According to ML-r2SCAN, Ca2Pd2Pt2Sb3 in I-4m2 has an interband imaginary permittivity ε″ at 0.5 eV of 46.
According to ML-r2SCAN, HfScV8Ir intermetallic in P4/mmm has an interband imaginary permittivity ε″ at 1.5 eV of 32.3.